Compound & Method & Remark & Hole barrier from the first layer into the second [eV] \\
\hline
Ga0.75Al0.25N/Al0.8125In0.1875N heterojunction on GaN(0001) & ML-HSE06 + spin-orbit coupling & this method failed a lab check & 0.1 \\
In0.1875Ga0.8125As0.1875P0.8125/Ga0.6875Al0.3125As heterojunction on In0.25Ga0.75P(001) & ML-HSE06 + spin-orbit coupling & this method failed a lab check & -0.3 \\
Ge0.15625Si0.84375/Mg0.875Hg0.125S heterojunction on Si0.15625Ge0.84375(001) & ML-HSE06 + spin-orbit coupling & this method failed a lab check & 2.0 \\
Ge0.71875Si0.28125/Ge0.5Si0.5 heterojunction on Si0.25Ge0.75(001) & ML-HSE06 + spin-orbit coupling & this method failed a lab check & 0.1 \\
In0.9375Ga0.0625As0.5P0.5/Ga0.5625In0.4375As heterojunction on InP(001) & ML-HSE06 + spin-orbit coupling & this method failed a lab check & -0.2 \\
In0.5Ga0.5As0.9375Sb0.0625/GaSb0.875As0.125 heterojunction on InP(001) & ML-HSE06 + spin-orbit coupling & this method failed a lab check & -0.6 \\
Ga0.6875In0.3125Sb/In0.5625Al0.125Ga0.3125As0.5Sb0.5 heterojunction on AlAs0.25Sb0.75(001) & ML-HSE06 + spin-orbit coupling & this method failed a lab check & 0.4 \\
In0.125Ga0.875As0.4375P0.5625/Si0.6875Ge0.3125 on Si(001) & ML-HSE06 + spin-orbit coupling & this method failed a lab check & -0.1 \\
Ga0.8125In0.1875As/AlAs0.625P0.25Sb0.125 heterojunction on GaAs(001) & ML-HSE06 + spin-orbit coupling & this method failed a lab check & 0.5 \\
In0.1875Al0.8125As/In0.8125Ga0.1875As on GaAs(001) & ML-HSE06 + spin-orbit coupling & this method failed a lab check & -0.6 \\
Al0.125Ga0.875As0.5Sb0.5/Al0.5In0.5As heterojunction on InP(001) & ML-HSE06 + spin-orbit coupling & this method failed a lab check & 0.6 \\
Ga0.8125Al0.1875N/In0.1875Al0.125Ga0.6875N heterojunction on In0.125Al0.875N(10−10) & ML-HSE06 + spin-orbit coupling & this method failed a lab check & -0.3 \\
In0.25Al0.5Ga0.25N/AlN heterojunction on GaN(0001) & ML-HSE06 + spin-orbit coupling & this method failed a lab check & 0.5 \\
In0.9375Ga0.0625As/ZnSe0.375Te0.625 on InP(001) & ML-HSE06 + spin-orbit coupling & this method failed a lab check & 0.3 \\
In0.5625Al0.1875Ga0.25As/GaAs0.1875Sb0.8125 on InP(001) & ML-HSE06 + spin-orbit coupling & this method failed a lab check & -0.8 \\
Ga0.125Al0.875As/Si heterojunction on Ge(110) & ML-HSE06 + spin-orbit coupling & this method failed a lab check & -0.4 \\
Al0.875In0.125Sb/GaSb0.1875As0.8125 heterojunction on GaSb(001) & ML-HSE06 + spin-orbit coupling & this method failed a lab check & -0.2 \\
Ga0.6875In0.3125As/Al0.8125Ga0.1875As0.625Sb0.375 heterojunction on InAs(001) & ML-HSE06 + spin-orbit coupling & this method failed a lab check & 0.2 \\
In0.0625Al0.25Ga0.6875N/Ga0.9375In0.0625As heterojunction on GaN(0001) & ML-HSE06 + spin-orbit coupling & this method failed a lab check & -1.0 \\
In0.4375Al0.5625As0.5P0.5/Ga0.125In0.875P heterojunction on InP(001) & ML-HSE06 + spin-orbit coupling & this method failed a lab check & 0.0 \\
GaSb0.625P0.375/GaP0.5As0.5 heterojunction on InP(001) & ML-HSE06 + spin-orbit coupling & this method failed a lab check & 0.3 \\
Ge/Ge0.5Si0.5 heterojunction on Si0.71875Ge0.28125(001) & ML-HSE06 + spin-orbit coupling & this method failed a lab check & 0.5 \\
Ga0.625Al0.375As/AlAs heterojunction on Si0.375Ge0.625(001) & ML-HSE06 + spin-orbit coupling & this method failed a lab check & 0.4 \\
Al0.3125In0.6875As/Ga0.8125In0.1875As heterojunction on GaP0.125Sb0.875(001) & ML-HSE06 + spin-orbit coupling & this method failed a lab check & -0.3 \\
Ga0.0625In0.9375As/Al0.4375In0.5625As heterojunction on InAs(001) & ML-HSE06 + spin-orbit coupling & this method failed a lab check & 0.1 \\
Si0.3125Ge0.625Sn0.0625/Sn heterojunction on Ge(001) & ML-HSE06 + spin-orbit coupling & this method failed a lab check & -0.2 \\
In0.6875Al0.125Ga0.1875As0.1875P0.8125/Al0.375Ga0.625As0.0625Sb0.9375 heterojunction on AlSb(110) & ML-HSE06 + spin-orbit coupling & this method failed a lab check & -0.5 \\
In0.5Al0.125Ga0.375As/AlAs heterojunction on GaAs(001) & ML-HSE06 + spin-orbit coupling & this method failed a lab check & 0.7 \\
In0.0625Al0.875Ga0.0625Sb/AlSb0.8125As0.1875 heterojunction on InAs(001) & ML-HSE06 + spin-orbit coupling & this method failed a lab check & 0.2 \\
GaSb0.25As0.75/In0.25Al0.75As0.3125P0.6875 heterojunction on AlAs(001) & ML-HSE06 + spin-orbit coupling & this method failed a lab check & 1.1 \\
InAs/In0.3125Ga0.6875As0.5P0.5 on InP(001) & ML-HSE06 + spin-orbit coupling & this method failed a lab check & 0.2 \\
Ge/In0.75Ga0.25As0.875P0.125 on Si0.90625Ge0.09375(001) & ML-HSE06 + spin-orbit coupling & this method failed a lab check & 0.4 \\